Task: estimate the ML-r²SCAN result for Ce<sub>2</sub>Sc<sub>4</sub>Au<sub>2</sub>Se<sub>2</sub>S<sub>7</sub> in P1.
Answer: effective mass of electrons 1.38 m₀

Task: estimate the ML-r²SCAN result for yttrium iron indium sulfide (Y<sub>3</sub>FeInS<sub>7</sub>) in P6<sub>3</sub>.
Answer: effective mass of electrons 4.5 m₀

Task: estimate the ML-r²SCAN+U result for manganese iron indium oxide (MnFeIn<sub>2</sub>O<sub>6</sub>) in Pnma.
Answer: effective mass of electrons 2.28 m₀

Q: What does ML-r²SCAN+U give for SbMnO(PO<sub>4</sub>) in P-1?
A: The effective mass of electrons is 1.37 m₀.

Task: estimate the ML-HSE06 with spin-orbit coupling where it matters, over all directions result for Ba3Ga3NbZr2O14 in P321.
Answer: effective mass of electrons 1.60 m₀

Q: What does ML-r²SCAN give for strontium orthostannate (Sr<sub>2</sub>SnO<sub>4</sub>) in I4/mmm?
A: The effective mass of electrons is 0.38 m₀.

Q: What does ML-r²SCAN give for Zn<sub>3</sub>AsSe<sub>4</sub> in P-3m1?
A: The effective mass of electrons is 0.32 m₀.

Task: estimate the ML-r²SCAN+rVV10 result for cesium sodium palladium arsenide (CsNaPdAs<sub>2</sub>) in Cmcm.
Answer: effective mass of electrons 0.68 m₀

Task: estimate the ML-r²SCAN result for actinium gallium hydride (AcGaH<sub>6</sub>) in R-3m.
Answer: effective mass of electrons 0.37 m₀

Task: estimate the ML-r²SCAN result for calcium zinc oxide (CaZn<sub>7</sub>O<sub>8</sub>) in Cm.
Answer: effective mass of electrons 0.248 m₀

Q: What does ML-r²SCAN+rVV10 give for magnesium tin sulfide (MgSn<sub>18</sub>S<sub>41</sub>) in P1?
A: The effective mass of electrons is 0.54 m₀.

Q: What does ML-r²SCAN+U give for magnesium vanadium oxide (Mg<sub>2</sub>VO<sub>4</sub>) in I4<sub>1</sub>/amd?
A: The effective mass of electrons is 5.7 m₀.